Calculated results with some random noise added

According to approximate HSE06, Fe on the Ga site next to substitutional Zr on the Ga sublattice in monoclinic Ga2O3 has a complex binding energy, Fe_Ga(0) + Zr_Ga(+1) → Fe_Ga–Zr_Ga(+1) of 0.48 eV.

At the approximate HSE06 level, a nearest-neighbor pair of a C atom occupying a Ge site and substitutional Bi on the Ge sublattice in germanium shows a location of ε(+1/0) above the valence band edge of 1.24 eV.

According to approximate HSE06, a complex of Sc substituting for Mg and B on the Mg sublattice at nearest-neighbour separation in rock-salt MgO (remark: B_Mg–Sc_Mg(-2) has rearranged away from the named sites) has a -1/-2 level relative to the VBM of 5.65 eV.

According to approximate HSE06, the nearest-neighbour pair of the O monovacancy and a single Y vacancy in cubic Y2O3 has a charge-conserving binding energy for v_O(+1) + v_Y(-3) → v_O–v_Y(-2) of 1.47 eV.

According to approximate HSE06, a complex of a vacant O site and a H_i interstitial in rutile TiO2 (remark: sensitive to the host's soft mode; v_O–H_i(+3) may not be converged) has a binding energy (positive if they attract) (v_O(+2) + H_i(+1) → v_O–H_i(+3)) of 0.06 eV.

At the approximate HSE06 level, the Pt_Si-Sn_Si complex in Si-I shows a pair binding energy (Pt_Si(0) + Sn_Si(0) → Pt_Si–Sn_Si(0)) of 0.1 eV.

According to approximate HSE06, a vacancy left by a missing O atom with the N-on-O substitution as its nearest neighbour in Hf0.5Zr0.5O2 in hafnia's polar orthorhombic form, with Hf and Zr in alternate (001) planes (remark: a level of N_O–v_O may be missing) has a binding energy (positive if they attract) (N_O(-1) + v_O(-2) → N_O–v_O(-3)) of -0.12 eV.

At the approximate r2SCAN level, diffusing F interstitials with charge -1 in θ-Al2O3 shows an activation energy for migration (along [0 1 0]) of 0.66 eV.

At the approximate HSE06 level, Ag on Zn's site next to Mg on Zn's site in B4 ZnO shows a neutral-state association energy of -0.13 eV.

At the approximate HSE06 level, a nearest-neighbor pair of a germanium vacancy and antimony on the germanium site in argutite (GeO2) (remark: v_Ge can rearrange into a lower defect) shows a defect-pair binding energy for Sb_Ge(+1) + v_Ge(-3) → Sb_Ge–v_Ge(-2) of 1.72 eV.

According to approximate HSE06, a complex of La replacing a Sr atom and substitutional Mg on the Ti sublattice in tetragonal SrTiO3 (space group I4/mcm) (remark: sensitive to the host's soft mode; the perfect host can distort, which the reference lacks; the host may rearrange around La_Sr–Mg_Ti(+1); the host may rearrange around Mg_Ti(0)) has a binding energy of the +1 complex of 0.09 eV.

At the approximate HSE06 level, the N_O-Nb_Zr complex in monoclinic ZrO2 (space group P21/c) (remark: N_O–Nb_Zr(+6) may not be converged; N_O–Nb_Zr(+5) may not be converged) shows a CBM-referenced depth of ε(+6/+5) of 4.45 eV.

At the approximate HSE06 level, a B_C substitution next to B on the Si site in beta-SiC shows a fixed-charge binding energy (q = 0) of 1.67 eV.

According to approximate HSE06, one Al atom in place of a host Si atom and the B_Si substitutional defect on neighbouring sites in HfSiO4 (space group I41/amd) (remark: Al_Si–B_Si can rearrange into a lower defect) has an equilibrium binding energy at the conduction band's bottom of -0.34 eV.

At the approximate r2SCAN level, Zr on the Ga site paired with a Ga vacancy carrying total charge -2 in GaN (wurtzite) shows a diffusion barrier (in all three dimensions) of 2.59 eV.

At the approximate HSE06 level, N on O's site next to Sn on Si's site in low quartz (SiO2) shows a binding energy of the complex formed via N_O(0) + Sn_Si(0) → N_O–Sn_Si(0) of 0.44 eV.